Estimates, from a fitted model

# ML-estimated mean atomic volume [Å³]; ML-estimated volume modulus [GPa]; ML-estimated Debye characteristic temperature [kelvin]; ML-estimated highest phonon frequency [cm⁻¹]
cubic NiGdSb [F4̄3m, cubic] = 21, 92, 300, 193
Sb₂H₁₈C₆NO = 10.7, 9.3, 235, 3223
LaLuPt2 = 22, 105, 184, 154
CoMgGeSe₄ = 23, 46.4, 241, 316
cubic GdSi₁₂ [Fm3̄m, cubic] = 18.2, 93, 485, 470
Cs₃BaB₅O₁₀ = 16.6, 32.6, 236, 1500
ScSeI = 30, 23.6, 188, 281
Ga₃NaC₂H₁₂ = 11.7, 12.7, 282, 2458
KYbO2 = 15.3, 90, 372, 506
KGeC2I4F = 32, 10.5, 122, 1039
K₅SiP₃ = 29, 21.9, 239, 533
cubic PtTl₂F₆ [Fm3̄m, cubic] = 16.6, 25.3, 144, 572
HgTe₀.₉₉Se₀.₀₁ = 34, 42.9, 139, 130
CoMo = 13.0, 248, 419, 266
La₂Cd₅Sb = 26, 56, 202, 153
Sn₂Ta₃Na₃S₁₃ = 23, 33.7, 228, 417
SrYbC4N7 [P63mc] = 13.7, 65, 373, 2268
TaH14C6Se2Cl4 = 12.9, 10.0, 201, 3024
Bi4S5Br2 = 26, 29.7, 163, 297
orthorhombic GaBaSi₄N₅O₃ [Cmc2₁, orthorhombic] = 12.7, 128, 601, 1151
ZnAg5C8O5 = 14.4, 38.4, 226, 1888
TiCdN2 [P21/c] = 12.8, 145, 415, 765
C₆H₃STe₂ = 16.7, 11.8, 185, 3380
Ta₂SmSbWO₁₂ = 13.5, 121, 372, 998
Rb₄P₂H₄CO₉ = 14.7, 27.8, 274, 2413
AgSb = 23, 58, 164, 139
Bi₃GeAgSe₇ = 26, 41.2, 169, 223
In₃FeO₆ = 12.2, 194, 447, 655
GaCsP₂O₇ = 14.7, 49.9, 390, 1258
Zn₂Fe₃Se₄ = 19.8, 49.3, 230, 284
Ag5Te1.9Se0.1Cl = 23, 46.8, 132, 212
NdSb₂BrO₉ = 14.8, 67, 315, 863